A fitted model's guesses for materials that may not exist (not simulated directly).

compound & symmetry & theory & result \\
\hline
LaTbTe3Se6 & Pnma & ML-r2SCAN+rVV10 & density 6.41 g/cm³ \\
orthorhombic Sr2AgIr3 & #51 & ML-r²SCAN & elastic constant (C66) 38.6 GPa \\
triclinic YNaHP3S10 & #2 & ML-HSE06 & reflectance below the gap 0.125 \\
monoclinic Cd3Cs2F8 & #12 & ML-r2SCAN shifted to the HSE06 gap & efficiency of an ideal solar cell 0.5 μm thick by direct absorption 0.0 % \\
rhombohedral ScKO2 & #166 & ML-r²SCAN & highest polar longitudinal frequency 616 cm-1 \\
Ca5PdGa2 & I4/mcm & ML-r²SCAN & elastic constant (C12) 28 GPa \\
orthorhombic GaIrCe & #62 & ML-r²SCAN & interband ε2 (1 eV) 36.0 \\
tetragonal Pt2CuNaO6 & #111 & ML-r²SCAN & volume 11.3 Å³ per atom \\
Ru2ZrHf & P4/mmm & ML-r²SCAN & hydrostatic bulk modulus 203 GPa \\
Gd9Si6Ir2Pt4 & Cmcm & ML-r²SCAN & interband ε2 (1 eV) 24.2 \\
tetragonal ZnBeSi2As4 & #82 & ML-r²SCAN & net moment 0.000 μB per atom \\
orthorhombic Pt2CoMg3 & #65 & ML-r²SCAN & rms Fermi velocity 8.0 ×10⁵ m/s \\